Machine-learning estimates, not calculations

Ru (0001) grown on CaTi$_{2}$O$_{4}$ (021) | ML-estimated r2SCAN+rVV10 | W$_{sep}$ 3.51 J/m^2